# A fitted model's guesses

Calculations on the VPd3/6H-SiC (000-1) metal-semiconductor junction with ML-DFT-r2SCAN yield a γ_int of 0.9 J/m2. Calculations on the cobalt monosilicide/boron phosphide (001) metal-semiconductor junction with ML-DFT-r2SCAN yield a γ_int of 1.8 J/m2. With ML-DFT-r2SCAN, we obtain for the CoZn13/silicon (110) metal-semiconductor junction, with Al segregation a γ_int of 0.8 J/m2. With ML-DFT-r2SCAN, we obtain for HfRu on Si(110), with segregated Zn a γ_int of 0.9 J/m2. Calculations on the hafnium/AlGaAs2 (001) metal-semiconductor junction with ML-DFT-r2SCAN yield a γ_int of -0.4 J/m2. Calculations on the niobium monoxide/CdZnTe2 (001) metal-semiconductor junction with ML-DFT-r2SCAN yield a γ_int of -0.4 J/m2. Calculations on the Ta3B4/AlGaN2 (0001) metal-semiconductor junction with ML-DFT-r2SCAN yield a γ_int of 1.1 J/m2. Calculations on ErSb on ZnS(110) with ML-DFT-r2SCAN yield a γ_int of -0.6 J/m2. Calculations on the RuGa/cadmium sulfide (0001) metal-semiconductor junction with ML-DFT-r2SCAN yield a γ_int of 0.7 J/m2. Calculations on the RuZn3/indium phosphide (100) metal-semiconductor junction with ML-DFT-r2SCAN yield a γ_int of 0.7 J/m2. Calculations on the TiCo3/zinc oxide (10-10) metal-semiconductor junction with ML-DFT-r2SCAN yield a γ_int of 0.2 J/m2. Calculations on the scandium trialuminide/4H-SiC (0001) metal-semiconductor junction with ML-DFT-r2SCAN yield a γ_int of 1.6 J/m2. Calculations on the chromium monosilicide/3C-SiC (100) metal-semiconductor junction with ML-DFT-r2SCAN yield a γ_int of 2.5 J/m2. With ML-DFT-r2SCAN, we obtain for the lutetium/zinc oxide (10-10) metal-semiconductor junction a γ_int of -7.1 J/m2. With ML-DFT-r2SCAN, we obtain for GdSi on α-Ga2O3(0001) a γ_int of -4.5 J/m2. Calculations on the ScIr2/germanium (100) metal-semiconductor junction with ML-DFT-r2SCAN yield a γ_int of 0.3 J/m2. Calculations on ScPt on β-Ga2O3(100) with ML-DFT-r2SCAN yield a γ_int of -3.2 J/m2. Calculations on the La2Ni3/gallium antimonide (110) metal-semiconductor junction with ML-DFT-r2SCAN yield a γ_int of -1.4 J/m2. With ML-DFT-r2SCAN, we obtain for the Y3Au2/α-Ga2O3 (0001) metal-semiconductor junction a γ_int of -5.4 J/m2. Calculations on Hf4CuSi4 on CdTe(110) with ML-DFT-r2SCAN yield a γ_int of 0.9 J/m2. Calculations on the Ca2In/zinc selenide (001) metal-semiconductor junction with ML-DFT-r2SCAN yield a γ_int of -2.3 J/m2. With ML-DFT-r2SCAN, we obtain for the TaRh3/N-terminated diamond (111) metal-semiconductor junction a γ_int of 5.1 J/m2. With ML-DFT-r2SCAN, we obtain for the copper dialuminide/zinc oxide (10-10) metal-semiconductor junction a γ_int of -2.9 J/m2. With ML-DFT-r2SCAN, we obtain for RhPb2 on ZnSe(001) a γ_int of 0.5 J/m2.